Ca3Nb2O8 in Cmce, Ca–Nb exchange defect, charge: 0; ML-r2SCAN meta-GGA; E_f (close antisite pair): 4.01 eV
NiFeInO4 in P21/m, Ni and Fe on each other's sites, charge: 0; ML-r2SCAN meta-GGA; E_f (close antisite pair): 0.41 eV
Hf10Ti5Al6Ge3 in Immm, Ge–Ti exchange defect, charge: 0; ML-r2SCAN meta-GGA; E_f (close antisite pair): 1.31 eV
Ni2TiAl in Fm-3m, Ti and Ni on each other's sites, charge: 0; ML-r2SCAN meta-GGA; E_f (close antisite pair): 1.84 eV
LaY7Zn7HgSe8 in P4mm, Se–Zn exchange defect, charge: 0; ML-r2SCAN meta-GGA; E_f (close antisite pair): 1.82 eV
La2FeO5 in Pnma, Fe and La on each other's sites, charge: 0; ML-r2SCAN+U; E_f (close antisite pair): 3.24 eV
CoUS3 in Pnma, Co–U exchange defect, charge: 0; ML-r2SCAN meta-GGA; E_f (close antisite pair): 2.59 eV
Mg2ZnP2 in P2_1/m, P–Mg exchange defect, charge: 0; ML-r2SCAN meta-GGA; E_f (close antisite pair): 3.49 eV
KCo3Al6Si2 in P4mm, Al–K exchange defect, charge: 0; ML-r2SCAN meta-GGA; E_f (close antisite pair): 2.89 eV
ScRuIrCr2 in I-4m2, Ir and Ru on each other's sites, charge: 0; ML-r2SCAN meta-GGA; E_f (close antisite pair): -0.30 eV
CaCuGe4S10 in P4/ncc, Ca–Cu exchange defect, charge: 0; ML-r2SCAN meta-GGA; E_f (close antisite pair): 1.66 eV
ZnPGa in P-62m, P–Ga exchange defect, charge: 0; ML-r2SCAN meta-GGA; E_f (close antisite pair): 1.48 eV